compound & space group & system & method & tensile surface stress averaged over directions [N/m] \\
\hline
(010) CsAs4F13 surface & P-1 & - & ML-r2SCAN meta-GGA & 0.00 \\
Ag2CrO4 & Pnma & (001) surface & ML-r2SCAN meta-GGA & -0.07 \\
(1-12) Mo3Sc2Mg6N12 surface & P-1 & - & ML-r2SCAN meta-GGA & 1.19 \\
(100) AgC6F5 surface & Cmcm & - & ML-r2SCAN+rVV10 & 0.05 \\
(10-10) SnNiMn surface & P63/mmc & - & ML-r2SCAN meta-GGA & 2.52 \\
(100) Al4InAgSe8 surface & F-43m & - & ML-r2SCAN+rVV10 & 0.99 \\
(11-1) BeH4P2O4 surface & Cm & - & ML-r2SCAN meta-GGA & -0.03 \\
(100) SnIn4Ba3 surface & Cmcm & - & ML-r2SCAN meta-GGA & 0.52 \\
(010) NaH2AsO4 surface & Pna21 & - & ML-r2SCAN meta-GGA & 0.16 \\
(111) Au12Rh9Bi6Y2La16 surface & P4/mmm & - & ML-r2SCAN meta-GGA & 1.03 \\
(110) LuSr2SbO6 surface & Fm-3m & - & ML-r2SCAN meta-GGA & 0.60 \\
(001) CrAs2 surface & Pnma & - & ML-r2SCAN meta-GGA & 0.79 \\